{"formula": "glassy Zr-Pb-Ba-O (cation ratio Zr:Pb:Ba = 66:32:2)", "xc": "ML-r2SCAN+rVV10", "remark": "a learned potential made the glass", "Young's modulus [GPa]": 76}
{"formula": "Pb₂Si₃O₈", "sg": "C2/m", "xc": "ML-r2SCAN+rVV10", "static dielectric constant": 14.3}
{"formula": "C₂H₆S₂", "sg": "Pc", "xc": "ML-r2SCAN+rVV10", "hole mass [m_e]": 4.3}
{"formula": "intermetallic Ni₃Bi₃Ru₂", "sg": "Pmm2", "xc": "ML-r2SCAN", "resistivity at 300 K [μΩ cm]": 50}
{"formula": "Ti-ended tetragonal perovskite-structured PbTiO₃(100) with a Sr(111) overlayer", "xc": "ML-r2SCAN+rVV10", "remark": "this method failed a lab check", "work of separation [J/m²]": 1.89}
{"formula": "Ca₂LuTaO₆ (calcium lutetium tantalum oxide)", "sg": "P2₁/c", "case": "absolute temperature 300 K", "xc": "ML-r2SCAN", "isotopically pure lattice thermal conductivity [W/(m K)]": 3.5}
{"formula": "intermetallic Mn₂Rh₃Cu₃", "sg": "Pmmm", "xc": "ML-r2SCAN", "plasma frequency [eV]": 3.98}
{"formula": "LaMnC (lanthanum manganese carbide)", "sg": "P4/nmm", "case": "(100) surface plane", "xc": "ML-RPBE", "adsorption energy of H by RPBE [eV]": -0.73}
{"formula": "Zn₈GaSi₇Sb₁₆", "sg": "I4̄", "case": "(100) surface plane", "xc": "ML-r2SCAN", "surface energy [J/m2]": 0.64}
{"formula": "Cr₃N₂ (chromium nitride)", "sg": "R3̄m", "case": "neutral missing nitrogen atom (v(N)), N-rich", "xc": "ML-r2SCAN", "formation energy [eV]": 2.03}
{"formula": "TaSi2", "sg": "P6/mmm", "case": "Si and Ta on each other's sites, charge: 0", "xc": "ML-r2SCAN", "energy to exchange two nearby atoms [eV]": 4.29}
{"formula": "Ba0.5Ca0.5Hf0.25Sn0.75O3/BaZr0.5Ti0.5O3 on KNbO3(001)", "xc": "an ML model of a dielectric-dependent hybrid+SOC", "remark": "this method failed a lab check", "electron barrier from the first layer into the second [eV]": -0.52}
{"formula": "glassy Ta/Sc-doped HfO₂ (6 cation % Ta and 3 cation % Sc)", "xc": "ML-r2SCAN+rVV10", "remark": "a learned potential made the glass", "Young's modulus [GPa]": 149}
{"formula": "CaHg₂P₆ (calcium mercury phosphide)", "sg": "R3", "xc": "ML-r2SCAN", "hole mass [m_e]": 0.56}
{"formula": "cubic CdF₂(111)/cubic Cu₂O(110)", "xc": "ML-r2SCAN+rVV10 with HSE06 band edges", "valence offset (film less substrate) [eV]": -4.10}
{"formula": "MgSiAsP", "sg": "Cc", "case": "missing arsenic atom (v(As))", "xc": "ML-r2SCAN with HSE06 band edges", "remark": "further charges may be stable", "transition level above valence band (0/-1) [eV]": 1.17}
{"formula": "Y5SnS5", "sg": "C2/m", "xc": "ML-r2SCAN+rVV10", "predicted band gap [eV]": 0.00}
{"formula": "melt-quenched amorphous cobalt-silicon-boron (89 at.% Co, 4 at.% Si and 7 at.% B)", "xc": "ML-r2SCAN", "remark": "a learned potential made the glass", "density [g/cm³]": 8.55}
{"formula": "Gd₂OS₂", "sg": "Cmc2₁", "xc": "ML-r2SCAN", "remark": "without LO-TO splitting", "highest zone-center phonon [cm-1]": 482}
{"formula": "Al₇Cr₃HgB₁₈Pt", "sg": "C2/m", "xc": "ML-PBEsol+SOC", "resistivity at 300 K [μΩ cm]": 32.0}
{"formula": "ErCuSnSi₂ (erbium copper tin silicide)", "sg": "Cmmm", "xc": "ML-r2SCAN", "bulk modulus [GPa]": 94}
{"formula": "Ti₂CCl₂/1L-SnSe₂", "xc": "ML-r2SCAN+rVV10", "unrelaxed work of separation [J/m²]": 0.23}
{"formula": "In₃NbS₆ (indium niobium sulfide)", "sg": "Cm", "xc": "ML-r2SCAN", "shear modulus [GPa]": 22.2}
{"formula": "Rb6As16S15", "sg": "Cmc21", "xc": "ML-r2SCAN", "electronic permittivity by r2SCAN": 4.80}